# Properties predicted by machine learning for materials that may not exist (not simulated directly)

We ran ML-r2SCAN on a HfBa gate electrode on HfO₂ (remark: a learned potential made the glass; this method failed a lab check) and found that its EWF is 3.27 eV.